Machine-learning estimates for known or invented materials (not calculations).

ML-r2SCAN meta-GGA gives Ti3Au on Al2O3 (remark: a learned potential made the glass; this method failed a lab check) a gate electrode EWF of 3.84 eV.
ML-r2SCAN meta-GGA gives crystalline Ti3Au on amorphous ZrO2 with 2 O/nm² between them (remark: a learned potential made the glass; this method failed a lab check) a gate electrode EWF of 3.65 eV.
ML-r2SCAN meta-GGA gives Pb3Zr on ZrO2 (remark: a learned potential made the glass; this method failed a lab check) a gate electrode EWF of 3.83 eV.
ML-r2SCAN meta-GGA predicts that Y3Re on amorphous ZrO2 (remark: a learned potential made the glass; this method failed a lab check) has a gate electrode EWF of 3.55 eV.
ML-r2SCAN meta-GGA predicts that Ir3Nb on Al2O3, with 2 interfacial O atoms per nm² (remark: a learned potential made the glass; this method failed a lab check) has a gate electrode EWF of 4.89 eV.
ML-r2SCAN meta-GGA gives TcTi on amorphous HfO2 (remark: a learned potential made the glass; this method failed a lab check) a gate electrode EWF of 3.83 eV.
ML-r2SCAN meta-GGA predicts that Tl3Mo on HfO2 (remark: a learned potential made the glass; this method failed a lab check) has a gate electrode EWF of 3.86 eV.
ML-r2SCAN meta-GGA predicts that crystalline Pd on Al2O3 (remark: a learned potential made the glass; this method failed a lab check) has a gate electrode EWF of 5.33 eV.